| formula | space group | case | functional | remark | result |
|---|---|---|---|---|---|
| Ba₂CaBi₂ | P3̄m1 | - | ML-r2SCAN+rVV10 | - | centroid of the phonon DOS 80 cm⁻¹ |
| TlBiO₂ | Fd3̄m | - | ML-r2SCAN+rVV10 | - | E 42.1 GPa |
| CsCdInF₆ | Imma | - | ML-r2SCAN shifted to the HSE06 gap | - | real part of the complex refractive index at 589 nm 1.47 |
| LaMgRh₂Ga₂ | P3̄m1 | - | ML-r2SCAN | - | real part of the dielectric constant at a wavelength of 633 nm -3.5 |
| amorphous Hf42Al33N25 oxynitride with 11% N | - | - | ML-r2SCAN with HSE06's shift | a learned potential made the glass; this method failed a lab check | RI at 633 nm 2.055 |
| CsTlSiSe₃ | C2/m | - | ML-r2SCAN | - | polaron binding energy for holes 58 meV |
| ZnB₂O₄ | P2₁/c | - | ML-r2SCAN and r2SCAN+rVV10 | - | electronic polarizability 5.49 Å³ per formula unit |
| AsSbGe2O8 | I-4m2 | - | ML-r2SCAN | - | m*_DOS (electrons) 1.45 m_e |
| CuSi₄AgO₈ | P3₂21 | absolute temperature 300 K | ML-r2SCAN | - | c-axis lattice thermal conductivity 1.41 W/(m K) |
| Y₄Cu₃Bi₈ | P4̄m2 | - | ML-r2SCAN+rVV10 | - | net magnetization 0.000 μB/atom |
| BeZn2Se3 | Cc | - | ML-r2SCAN+rVV10 | - | m*_DOS (electrons) 0.182 m_e |
| BaY24Zn9Ni3Au9 | C2/m | - | ML-r2SCAN | - | reflectance (λ = 650 nm) 55.2 % |